CuLa3Pb2 (Pn-3m, No. 224); ML-DFT (PBEsol); room-temperature resistivity 115 uOhm cm
Rb4Pt3Au3 (P-42m, No. 111); ML-r2SCAN meta-GGA; room-temperature resistivity 47 uOhm cm
Ca3Ac3Mn4Te12 (P-4); ML-r2SCAN meta-GGA; room-temperature resistivity 135 uOhm cm
NaAg (Fm-3m, No. 225); ML-r2SCAN meta-GGA; room-temperature resistivity 15.4 uOhm cm
TiTa2N3 (R-3m, No. 166); ML-r2SCAN meta-GGA; room-temperature resistivity 27.2 uOhm cm
Sr4Pd5Sn5 (I4/m); ML-DFT (PBEsol); room-temperature resistivity 49 uOhm cm
CrB2 (chromium diboride) (P6/mmm, No. 191); ML-r2SCAN meta-GGA; room-temperature resistivity 17.4 uOhm cm
NbOs3Ru9W3 (Pmma, No. 51); ML-DFT (PBEsol); room-temperature resistivity 18.0 uOhm cm